Rb₆Ni₂P₆Pd [R3] by ML-HSE06 -> predicted band gap 1.56 eV
ordered Mg₀.₆Zn₀.₀₈Hg₀.₃₂Te [P1̄] by ML-HSE06 -> predicted band gap 1.82 eV
ordered AcGa₀.₅In₀.₅O₃ [R3̄] by ML-HSEsol -> predicted band gap 4.62 eV
Cu2AlSiTe4 [I-42m] by ML-HSE06 -> predicted band gap 0.00 eV
CaCN₂ [P4/nmm] by ML-HSE06 -> predicted band gap 4.43 eV
Na₂CaCeF₈ [I4̄m2] by an ML model of an optimally tuned hybrid with spin-orbit coupling -> predicted band gap 7.41 eV
FeAu₃As [I4/mmm] by ML-HSE06 -> predicted band gap 0.00 eV
Na9Sr9Bi10PH3 [Amm2] by ML-HSE06 -> predicted band gap 0.00 eV
Ca₃₆N₁₁HSe₁₈ [C2] by ML-HSEsol -> predicted band gap 1.73 eV
Ti₃Pd₄Al [Pmma] by ML-HSE06 -> predicted band gap 0.00 eV
Li2Ca4RuO6 [Fmm2] by ML-HSE06 -> predicted band gap 3.04 eV
Sr3Y2P4 [P63] by ML-evGW0 -> predicted band gap 1.92 eV